Estimated by a model fitted to DFT

## CuPd(110) in contact with Ta2Si(101)
ML-r²SCAN+rVV10 results
remark: this method has passed no lab check, and failed one on pairs that react
work of separation: 4.31 J/m²

## Pb(111) in contact with ε-TaN-structured TaN(10−11)
ML-r²SCAN+rVV10 results
remark: this method has passed no lab check, and failed one on pairs that react
work of separation: 1.48 J/m²

## film of F-43m InP(100) on Fm-3m SnF3(100)
ML-r²SCAN+rVV10 results
work of separation: 0.74 J/m²

## Pm-3m TmAu(110) on Pm-3m AuZn(110)
ML-r²SCAN+rVV10 results
work of separation: 2.49 J/m²

## film of P63/mmc Ti(0001) on I4/mmm Ba2PbO4(001)
ML-r²SCAN+rVV10 results
remark: this method failed a lab check: work of separation
work of separation: 4.11 J/m²

## film of Im-3m Fe(110) on P4mm BaTiO3(100)
ML-r²SCAN+rVV10 results
remark: this method failed a lab check: work of separation
work of separation: 2.13 J/m²

## Co(0001) in contact with B-terminated MoB2(0001)
ML-r²SCAN+rVV10 results
remark: this method has passed no lab check, and failed one on pairs that react
work of separation: 4.58 J/m²

## film of P63/mmc Hf(10-10) on C2/m Ni3Sn4(100)
ML-r²SCAN+rVV10 results
work of separation: 4.14 J/m²

## Al(111) in contact with C49-structured TiSi2(001)
ML-r²SCAN+rVV10 results
remark: this method has passed no lab check, and failed one on pairs that react
work of separation: 2.08 J/m²

## film of I41md NbAs(101) on Im-3m Na(111)
ML-r²SCAN+rVV10 results
work of separation: 1.5 J/m²

## film of Fd-3m LaPt2(111) on Fd-3m YRh2(111)
ML-r²SCAN+rVV10 results
work of separation: 3.93 J/m²

## film of Fm-3m LiCl(100) on P-4m2 InGaP2(001) [zincblende (100)]
ML-r²SCAN+rVV10 results
work of separation: 0.26 J/m²

## film of P63/mmc Re(0001) on P-421m BaTe3(101)
ML-r²SCAN+rVV10 results
remark: this method failed a lab check: work of separation
work of separation: 2.02 J/m²

## film of I4/mcm CoSn2(110) on F-43m BN(110)
ML-r²SCAN+rVV10 results
remark: this method failed a lab check: work of separation
work of separation: 0.54 J/m²

## Pnma NiSi(111) on Fm-3m Ag(111)
ML-r²SCAN+rVV10 results
work of separation: 2.23 J/m²

## film of Pnnm OsP2(010) on Fdd2 Sr3P4(110)
ML-r²SCAN+rVV10 results
work of separation: 1.17 J/m²